* MnBiSe4 (P2/m, monoclinic): ML-r2SCAN+rVV10 formation energy per atom -0.42 eV per atom
* Mg2V4CrGaB2Pt6 (P4/mbm), (310) surface: ML-r2SCAN work function 4.35 eV
* AlAs0.625Sb0.375/In0.5625Al0.25Ga0.1875As0.8125P0.1875 on In0.0625Ga0.9375As(001): ML-HSE06 + spin-orbit coupling (remark: this method failed a lab check) E_c(In0.5625Al0.25Ga0.1875As0.8125P0.1875) - E_c(AlAs0.625Sb0.375) -0.23 eV
* rhombohedral RbSmSe2(10-11)/rhombohedral B(01-12): ML-r2SCAN+rVV10 with HSE06 band edges (remark: 4f levels left out) E_v(RbSmSe2) - E_v(B) -1.18 eV
* RbAgMgCl4 (Pmc2_1, orthorhombic): ML-r2SCAN isotropic average of the lattice thermal conductivity tensor at 300 K without isotopic disorder (phonon Boltzmann equation, r2SCAN meta-GGA) 0.60 W/mK
* NaYFe2N4 (I-4m2, tetragonal): ML-r2SCAN compression modulus 124 GPa
* lutetium pyrosilicate (P4_32_12, tetragonal): ML-r2SCAN formation energy per atom -3.48 eV per atom
* amorphous Mg19.1Al13.8Ta7.7O59.3: an ML model of a learned potential volumetric mass density 4.45 g/cm3
* Hg3H2Cl4 (Fdd2, orthorhombic): ML-HSE06 formation energy per atom -0.49 eV per atom
* SiNOF5 (P1, triclinic): ML-r2SCAN+U estimated energy gap 3.14 eV
* La4Al3Sn (R-3m, rhombohedral): ML-r2SCAN+rVV10 compression modulus 54 GPa
* Rb2Zn3Br8 (C2/m): ML-r2SCAN+rVV10 effective hole mass 4.6 m0
* NaCu4O5 (I4/m, tetragonal), (001) surface plane: ML-RPBE RPBE adsorption energy of H -1.05 eV
* cadmium germanium phosphide (I-42d, tetragonal), Cd diffusing interstitially, ion charge: 2, path: the easiest: ML-r2SCAN on a learned potential's paths diffusion energy barrier 0.22 eV
* La6TeSn2 (R-3m, rhombohedral), (10-11) surface plane: ML-LDA surface energy σ 0.89 J m-2
* single-layer GeS/In(001) interface: ML-r2SCAN+rVV10 with HSE06 band edges (remark: this method failed a lab check) n-type barrier height 0.85 eV
* Ta₀.₇₉Zr₀.₁₃Hf₀.₀₈O₂.₃₉₅ glass: ML-r2SCAN (remark: a learned potential made the glass) zero-frequency dielectric constant 19.3
* SrWH4 (Pbam, orthorhombic), (100) surface plane: ML-r2SCAN work function 3.13 eV
* fcc Pd(111)/hexagonal Ru(0001): ML-r2SCAN+rVV10 (remark: this method failed a lab check) separation work 4.83 J m-2
* junction between CdS0.375Se0.5625Te0.0625 and Cd0.5625Mg0.4375S0.6875Te0.3125 on Zn0.625Cd0.375Se(001): ML-HSE06 + spin-orbit coupling (remark: this method failed a lab check) E_c(Cd0.5625Mg0.4375S0.6875Te0.3125) - E_c(CdS0.375Se0.5625Te0.0625) 0.62 eV
* Ba8Cd3In6Te20 (P1, triclinic): ML-r2SCAN+rVV10 m_e* 0.54 m0
* Y9Mn2Cu12SbS24 (P2_1/c, monoclinic): ML-r2SCAN ε_∞ 8.8
* ZrRhSn (P-62m): ML-r2SCAN room-temperature resistivity 72 μΩ-cm
* amorphous SiO2/HfO2 gate stack with 3.6×10¹⁴ cations/cm² in its 50% Ge–50% Nb oxide dipole layer: ML-r2SCAN (remark: a learned potential made the glass; this method failed a lab check; the HfO2 is largely crystalline) ΔVt -0.155 V